Machine-learning estimates for possibly hypothetical materials

compound  space group  system  theory  remark  result
lithium gallium aluminum selenide Li₂GaAlSe₄  I4̄  (100) surface plane  ML-DFT (r2SCAN)  -  surface energy per unit area 0.63 J m⁻²
amorphous Y₁₉.₇Si₁₄.₆La₅.₁O₄₉.₁N₁₁.₅  -  -  an ML model of a learned potential  -  ρ_mass 4.59 g cm⁻³
zirconium scandium boride Zr₂Sc₅B₄  Pbam  -  ML-DFT (r2SCAN)  -  formation energy per atom -0.46 eV atom⁻¹
NaInGeSe₄  P1  -  ML-r2SCAN+rVV10  -  CBM effective mass 0.66 mₑ
V₈H₆CaO₅  P2₁/c  -  ML-r2SCAN+rVV10  -  valence-band hole effective mass 7.2 mₑ
zirconium cobalt palladium telluride Zr₂Co₂PdTe  I4̄2d  temperature: 300  ML-r2SCAN+rVV10  -  lattice contribution to the thermal conductivity at 300 K (directional average, single isotope per element, r2SCAN + BTE) 10.1 W/m-K
tin(100)/gallium phosphate (011̄2) stack  -  -  ML-r2SCAN+rVV10 with HSE06 band edges  -  ΦBn 2.42 eV
Hg₄Te₃Se  P4̄3m  -  ML-DFT (r2SCAN)  -  formation energy per atom -0.20 eV atom⁻¹
tantalum nickel sulfide Ta₃NiS₆  I4̄3m  -  ML-DFT (r2SCAN)  -  shear modulus 49 GPa
interface of β-AlGaO₃ with β-(In₀.₁₂₅Ga₀.₈₇₅)₂O₃, strained to β-Al₀.₇₅In₀.₂₅GaO₃ (010)  -  -  an ML model of a dielectric-dependent hybrid with spin–orbit coupling  this method failed a lab check  conduction band discontinuity ΔEc (positive if higher in the second layer) -1.32 eV
86SiO2·10MgO·4TiO2 glass  -  -  ML-hybrid DFT (HSE06)  a learned potential made the glass  predicted Eg including tail states 4.82 eV
amorphous Al₁₃.₅Ta₁₀.₅Hf₉.₈O₆₆.₂  -  -  ML-r2SCAN+rVV10  a learned potential made the glass  modulus of elasticity in tension 129 GPa
ScAlO3  Pnma  N on O's site, in the growth that favours it most  ML-r2SCAN with HSE06 band edges  further charges may be stable  midgap formation energy 1.55 eV
chromium(110)/Al₂SiO₅(101) stack  -  -  ML-r2SCAN+rVV10  this method failed a lab check  W_sep 1.40 J m⁻²
amorphous Si₁₆.₇Al₉.₉Sc₉.₅Ti₁.₉O₅₃.₃N₈.₇  -  -  ML-DFT (r2SCAN)  a learned potential made the glass  energy of formation (E_form) -2.88 eV atom⁻¹
amorphous Si₁₇.₉P₈.₆Zr₅.₄O₆₈.₁  -  -  ML-r2SCAN with HSE06's shift  a learned potential made the glass; this method failed a lab check  predicted Tauc gap energy ET 6.05 eV